Properties predicted by machine learning for known or invented materials:

TiNiSn(100) with a Sc5Ge3(10-10) overlayer; ML-r2SCAN+rVV10 (remark: this method failed a lab check); ideal work of separation 2.95 J/m²
Pm-3m CuAu3(110) on Fm-3m KH(110); ML-r2SCAN+rVV10 (remark: this method failed a lab check); ideal work of separation 1.49 J/m²
P63/mmc Re(10-10) on P41212 TeO2(100); ML-r2SCAN+rVV10 (remark: this method failed a lab check); ideal work of separation 2.75 J/m²
rhombohedral Al2O3(01-12) with a NbAs(001) overlayer, fit 3; ML-r2SCAN+rVV10 (remark: this method failed a lab check); ideal work of separation 1.99 J/m²
Hf(0001) with an YCu5(0001) overlayer, fit 2; ML-r2SCAN+rVV10 (remark: this method failed a lab check); ideal work of separation 3.86 J/m²
AlPO4(0001) with a LaOF(101) overlayer; ML-r2SCAN+rVV10 (remark: this method failed a lab check); ideal work of separation 1.93 J/m²
ThO2(111) with a hexagonal MoS2(0001) overlayer, fit 2; ML-r2SCAN+rVV10 (remark: this method failed a lab check); ideal work of separation 0.41 J/m²
trigonal GeO2(10-11) with a ZrRu(110) overlayer; ML-r2SCAN+rVV10 (remark: this method failed a lab check); ideal work of separation 2.98 J/m²
CoAsS(010) with a TbMg(110) overlayer, fit 3; ML-r2SCAN+rVV10 (remark: this method failed a lab check); ideal work of separation 2.67 J/m²
Bi2GeO5(100) with a V2AlC(0001) overlayer; ML-r2SCAN+rVV10 (remark: this method failed a lab check); ideal work of separation 4.20 J/m²
Ag2BaGeS4(001) with a KTbS2(0001) overlayer; ML-r2SCAN+rVV10 (remark: this method failed a lab check); ideal work of separation 0.30 J/m²
HfSe3(10-1) with a GaSb(110) overlayer; ML-r2SCAN+rVV10 (remark: this method failed a lab check); ideal work of separation 0.50 J/m²
SiO2(001) [P41212] with a TiO2(101) [I41/amd] overlayer; ML-r2SCAN+rVV10 (remark: this method failed a lab check); ideal work of separation 2.02 J/m²
NdPt2(111) with a Nb3Pt(110) overlayer; ML-r2SCAN+rVV10 (remark: this method failed a lab check); ideal work of separation 4.24 J/m²
Im-3m W(110) on P-3m1 CaMg2As2(0001); ML-r2SCAN+rVV10 (remark: this method failed a lab check); ideal work of separation 1.79 J/m²
Ta4N5(001) with a Th2N2Te(101) overlayer; ML-r2SCAN+rVV10 (remark: this method failed a lab check); ideal work of separation 1.59 J/m²
Na2O(110) with a TiAl3(112) overlayer; ML-r2SCAN+rVV10 (remark: this method failed a lab check); ideal work of separation 1.42 J/m²
Cu3VS4(100) with a Nb3Au(100) overlayer; ML-r2SCAN+rVV10 (remark: this method failed a lab check); ideal work of separation 2.38 J/m²
LaOF(001) with a Mn2Au(001) overlayer; ML-r2SCAN+rVV10 (remark: this method failed a lab check); ideal work of separation 1.08 J/m²
P63/mmc Cd(0001) on R-3m Bi2Te2S(0001); ML-r2SCAN+rVV10 (remark: this method failed a lab check); ideal work of separation 0.42 J/m²
C2 BaTi2O5(001) on Cmcm Ta3N5(110); ML-r2SCAN+rVV10 (remark: this method failed a lab check); ideal work of separation 1.20 J/m²
ZrSiO4(110) with a Sr3GeO(010) overlayer; ML-r2SCAN+rVV10 (remark: this method failed a lab check); ideal work of separation 1.20 J/m²
TiB2(0001) with a ZnSe(110) overlayer, fit 3; ML-r2SCAN+rVV10 (remark: this method failed a lab check); ideal work of separation 2.68 J/m²
Sb2Te3(0001) with a MgF2(110) overlayer; ML-r2SCAN+rVV10 (remark: this method failed a lab check); ideal work of separation 0.21 J/m²
Pm-3m SrZrO3(110) on R-3c RhF3(10-14), fit 3; ML-r2SCAN+rVV10 (remark: this method failed a lab check); ideal work of separation 2.89 J/m²
KHoS2(0001) with a WS2(0001) overlayer; ML-r2SCAN+rVV10 (remark: this method failed a lab check); ideal work of separation 0.28 J/m²
F-43m AlAs(110) on Fm-3m TaN(100); ML-r2SCAN+rVV10 (remark: this method failed a lab check); ideal work of separation 1.29 J/m²
Sm2O2S(0001) with a PbI2(0001) [4H polytype] overlayer; ML-r2SCAN+rVV10 (remark: this method failed a lab check); ideal work of separation 0.26 J/m²
P-3m1 Ge2Sb2Te5(0001) on F-43m BeS(110); ML-r2SCAN+rVV10 (remark: this method failed a lab check); ideal work of separation 0.22 J/m²
Cr(110) with a CaZrO3(100) overlayer; ML-r2SCAN+rVV10 (remark: this method failed a lab check); ideal work of separation 2.58 J/m²
CuInS2(101) with a Na(110) overlayer; ML-r2SCAN+rVV10 (remark: this method failed a lab check); ideal work of separation 1.27 J/m²
BaSnO3(110) with a LaOF(100) overlayer; ML-r2SCAN+rVV10 (remark: this method failed a lab check); ideal work of separation 1.33 J/m²